# Properties predicted by machine learning

[an ML model of a dielectric-dependent hybrid + spin-orbit coupling] Sr0.5Pb0.5Zr0.25Ti0.75O3/Ca0.5Ba0.5HfO3 heterojunction on PrScO3(001) (remark: this method failed a lab check): valence band lineup (Sr0.5Pb0.5Zr0.25Ti0.75O3 measured from Ba0.5Ca0.5HfO3) = 1.40 eV
[an ML model of a dielectric-dependent hybrid + spin-orbit coupling] LaSc0.5Al0.5O3/KNb0.75Ta0.25O3 heterojunction on SrHfO3(001) (remark: this method failed a lab check): valence band lineup (LaAl0.5Sc0.5O3 measured from KTa0.25Nb0.75O3) = -0.28 eV